Approximate values from a learned model for real and hypothetical materials (not simulated directly).

formula; space group; theory; predicted E_gap [eV]
K3YV2O8; P21/m, #11; ML-GW (G0W0@r2SCAN); 6.3
C10H9NO5S; P-1; ML-GW (G0W0@HSE06); 5.2
Cu2BeSnO4; I-4, #82; ML-DFT-HSE06; 0.7
CaGdAgS3; Cmcm, #63; ML-DFT-HSE06; 2.6
GaCo4CuSe4S4; Cm, #8; ML-evGW0; 0.6
Ni12Mo3WO24; C2/m, #12; ML-DD-r2SCANH with spin-orbit coupling; 3.4
KBiTeS; P21/c, #14; ML-GW (G0W0@r2SCAN); 1.8
Ca6SeS5; C2/m, #12; ML-DFT-HSE06; 3.3
Rb12PuO7; Pmn21, #31; ML-DFT-HSE06; 0.0
BaSnZr2F; P4/nmm, #129; ML-DFT-HSE06; 0.0
Ge2H4N4O3S; P21/c, #14; ML-DFT-HSE06; 5.1
C8H4P4S2; P21/c, #14; ML-DFT-HSE06; 3.1